Rough figures, taken from calculations and perturbed at random

wurtzite AlN (space group P63mc), V(N)–H(i) pair by approximate HSE06 hybrid DFT -> binding energy (positive if they attract) (v_N(+1) + H_i(-1) → v_N–H_i(0)) 1.36 eV
B1 MgO, B(Mg)–V(Mg) pair by approximate HSE06 hybrid DFT -> binding energy (positive if they attract) (between neutral defects) 6.34 eV
α-Al2O3 (space group R-3c), La on Al's site next to Zr on Al's site by approximate HSE06 hybrid DFT -> binding energy (positive if they attract) (Fermi level at the valence band's top) -0.29 eV
alpha-quartz SiO2, As(Si)–F(O) pair by approximate HSE06 hybrid DFT -> transition level below conduction band (+2/0) 5.89 eV
WSe2 (space group P63/mmc), Ru interstitial migration, bulk 2H, neutral charge state, unpaired electrons: 2 by approximate r2SCAN meta-GGA -> migration barrier (within the (0 0 1) plane) 0.64 eV
monoclinic ZrO2 (space group P21/c), N(O)–Ti(Zr) pair by approximate HSE06 hybrid DFT -> binding energy (positive if they attract) (N_O(+2) + Ti_Zr(0) → N_O–Ti_Zr(+2)) 0.68 eV
Sc2O3 (space group Ia-3), Fe migration by the vacancy mechanism, bixbyite, on Sc's site, paired with a vacancy of Sc, charge -3, unpaired electrons: 5 by approximate r2SCAN meta-GGA -> migration barrier (in all three dimensions) 2.19 eV
HfO2 (space group Pca21), Cu interstitial migration, polar orthorhombic, 1+ charge state by approximate r2SCAN meta-GGA -> migration barrier (along [0 0 1]) 1.01 eV
zircon-type HfSiO4, N(O)–N(O) pair by approximate HSE06 hybrid DFT -> binding energy (positive if they attract) (N_O(0) + N_O(+1) → N_O–N_O(+1)) 2.43 eV
ZrHfO4 (space group Pc), F(O)–V(Zr) pair, ordered mixed crystal by approximate HSE06 hybrid DFT (remark: the host may rearrange around F_O–v_Zr(0); F_O–v_Zr can rearrange into a lower defect; v_Zr(0) can rearrange into a lower defect; the host may rearrange around v_Zr(0); v_Zr can rearrange into a lower defect) -> binding energy (positive if they attract) (between neutral defects) 4.37 eV
CaF2 (space group Fm-3m), Li migration by the interstitial mechanism, fluorite-type, charge +1 by approximate r2SCAN meta-GGA -> migration barrier (in all three dimensions) 1.15 eV
diamond cubic Si, Te(Si)–Zn(Si) pair by approximate HSE06 hybrid DFT -> transition level above valence band (+1/0) -0.12 eV
In2O3 (space group Ia-3), Be interstitial migration, bixbyite, 2+ charge state by approximate HSE06 hybrid DFT -> migration barrier (in all three dimensions) 1.95 eV
2H-MoS2, W(Mo)–V(S) pair by approximate HSE06 hybrid DFT -> transition level below conduction band (0/-1) 0.46 eV
SiC (space group F-43m), vacancy-mediated Sb diffusion on the Si sublattice, 3C, 1+ charge state, unpaired electrons: 2 by approximate HSE06 hybrid DFT -> migration barrier (in all three dimensions) 6.77 eV
wurtzite GaN (space group P63mc), As on N's site next to interstitial Be by approximate HSE06 hybrid DFT (remark: the host may rearrange around As_N–Be_i(0)) -> binding energy (positive if they attract) (As_N(0) + Be_i(+2) + 2 e⁻ → As_N–Be_i(0)) 0.02 eV
CdTe (space group F-43m), Fe interstitial migration, zinc-blende, 1+ charge state, unpaired electrons: 3 by approximate r2SCAN meta-GGA (remark: The search reached its limit of time before it had tried every likely hop, so a lower path is likelier than usual) -> migration barrier (in all three dimensions) 0.01 eV
zinc-blende InP (space group F-43m), Mg(In)–Mg(In) pair by approximate HSE06 hybrid DFT (remark: the host may rearrange around Mg_In–Mg_In(0)) -> binding energy (positive if they attract) (Mg_In(-1) + Mg_In(-1) + 2 h⁺ → Mg_In–Mg_In(0)) -0.09 eV
C (space group Fd-3m), Mg(C)–O(C) pair by approximate HSE06 hybrid DFT -> binding energy (positive if they attract) (Mg_C(-1) + O_C(0) → Mg_C–O_C(-1)) 5.71 eV
alpha-quartz GeO2 (space group P3121), N on O's site next to P on Ge's site by approximate HSE06 hybrid DFT -> transition level above valence band (+1/0) 2.01 eV
beta-Ga2O3 (space group C2/m), Mg on Ga's site next to N on O's site by approximate HSE06 hybrid DFT -> transition level above valence band (0/-1) 1.79 eV
Cu2O (space group Pn-3m), Zn on Cu's site next to a vacancy of O by approximate HSE06 hybrid DFT -> binding energy (positive if they attract) (between neutral defects) -0.11 eV
Si2N2O (space group Cmc21), C(N)–O(N) pair by approximate HSE06 hybrid DFT (remark: C_N–O_N(0) has rearranged away from the named sites) -> binding energy (positive if they attract) (Fermi level at mid-gap) 1.29 eV
ZnGaInO4 (space group P2/m), W(In)–F(i) pair, ordered mixed crystal by approximate HSE06 hybrid DFT (remark: F_i can rearrange into a lower defect) -> binding energy (positive if they attract) (between neutral defects) 2.86 eV
TiO2 (space group I41/amd), vacancy-mediated F diffusion on the O sublattice, anatase, 3+ charge state by approximate r2SCAN meta-GGA (remark: The guest and the vacancy have formal charges of one sign, so they may repel, and be kept together only by the definition; The lowest form's or the saddle's largest moves, in the smaller cell and then in HSE06, add up to over 0.8 Å, so HSE06's value is less sure) -> migration barrier (in all three dimensions) 1.28 eV
Ge (space group Fd-3m), Br interstitial migration, diamond-cubic, 1+ charge state by approximate r2SCAN meta-GGA -> migration barrier (in all three dimensions) 1.66 eV
WS2 (space group P63/mmc), Zn interstitial migration, bulk 2H, neutral charge state by approximate r2SCAN meta-GGA -> migration barrier (within the (0 0 1) plane) 0.94 eV
cubic BAs (space group F-43m), As on B's site next to C on As's site by approximate HSE06 hybrid DFT (remark: As_B–C_As(0) can rearrange into a lower defect; As_B–C_As can rearrange into a lower defect) -> binding energy (positive if they attract) (As_B(+1) + C_As(-1) → As_B–C_As(0)) 1.71 eV
tetragonal rutile SnO2, In(Sn)–Zn(Sn) pair by approximate HSE06 hybrid DFT -> transition level above valence band (-2/-3) 1.63 eV
BN (space group P63/mmc), As interstitial migration, hexagonal, 1+ charge state, unpaired electrons: 2 by approximate HSE06 hybrid DFT -> migration barrier (within the (0 0 1) plane) 0.29 eV
zinc-blende GaAs (space group F-43m), Ga(As)–Mg(Ga) pair by approximate HSE06 hybrid DFT -> binding energy (positive if they attract) (Ga_As(-1) + Mg_Ga(-1) → Ga_As–Mg_Ga(-2)) -0.34 eV
beta-Si3N4, Si(N)–Si(N) pair by approximate HSE06 hybrid DFT (remark: Si_N–Si_N(-4) may not be converged; some electrons of Si_N–Si_N(-4) may be the host's own) -> transition level above valence band (-2/-4) 5.4 eV